None of the values below was calculated or measured; each is a machine-learned estimate of what the named method would yield. Some random noise has been added.

Within ML-predicted r2SCAN+rVV10, the relaxed work of separation (cost per unit area of detaching the film, with the impurity on the more favourable face) for Mo(110)/TaN(001) (rock salt structure) with 10.4 Ti atoms per square nanometre between film and substrate (remark: this method has passed no lab check, and failed one on pairs that react) comes to 3.8 J/m^2.
Going by ML-predicted HSE, the interstitial trapping energy for interstitial H trapped by a dopant-vacancy complex of composition N3V in diamond cubic Si (Fd-3m) (remark: all defects neutral) should be about 2.7 eV.
Within the ML-predicted HSE approximation, the association energy (> 0 is attractive) for neutral pair from neutral constituents for the Sb–S complex (Sb_Ge–S_Si) in zinc-blende Si0.5Ge0.5 (ordered alloy phase) takes the value 0.9 eV.
In ML-predicted r²SCAN, the relaxed separation work (lower of the values for leaving the impurity on the film or on the substrate) associated with a film of Ir(111) on OsO2(110) (rutile structure) with 3.3 atoms of Cl per square nanometre at the interface (remark: not checked against measurements) is about 0.2 J/m^2.
Our ML-predicted HSE estimate of the binding energy (positive if they attract) (between neutral defects) for As on Si's site next to interstitial N in beta-Si3N4 (P63/m) is about 3.27 eV.
At the ML-predicted HSE level, the binding energy of the complex (neutral defects, positive = bound) for a Sn_Ge-Ag_i pair in α-Ge is 0.1 eV.
For the work of separation (relaxed separated slabs minus the joined interface, per unit area, with the impurity on its preferred side) for ZrO2(101) (tetragonal zirconia structure) coated with Cd(0001), with 1.3e15 atoms/cm² of O at the boundary (remark: this method failed a lab check: a work of adhesion's change between two substrates), the ML-predicted r2SCAN+rVV10 value is 0.2 J/m^2.
In ML-predicted HSE, the association energy (neutral defects, energy cost of separating the pair) associated with Br<sub>Ge</sub>-Mn<sub>Ge</sub> in diamond-cubic Ge (Fd-3m) is 1.5 eV.
Method: ML-predicted HSE; property: binding energy Eb (neutral pair from neutral constituents, energy released on pairing); structure: a vacancy of Si next to Au on Si's site in 4H-SiC (P63mc); value: 0.87 eV.
The ML-predicted HSE value of the binding energy (positive if they attract) (between neutral defects) for the Ti_i-Cu_i complex in zinc-blende GaSb (F-43m, No. 216) is 0.54 eV.
Entry for the Re(0001)/TiC(110) (rock salt structure) stack with F at a dose of 7.6e14 cm^-2 between the layers (remark: this method has passed no lab check, and failed one on pairs that react): ML-predicted r2SCAN+rVV10 work of adhesion (energy per area to part the interface into relaxed surfaces, leaving the impurity where the energy is lower) = about 1.54 J/m^2.
As for a Nb-for-Si substitution complexed with Cu at an interstitial site in zincblende Si0.5Ge0.5 (long-range-ordered alloy), the pairing energy (neutral defects, positive = bound) with ML-predicted HSE comes out at 2.35 eV.
With the ML-predicted r²SCAN functional, the segregation energy per dopant atom for the Ga-on-Si substitution at the boundary between Si(001) and a film of YCu5 (remark: an idealized interface) works out to about -1.3 eV.
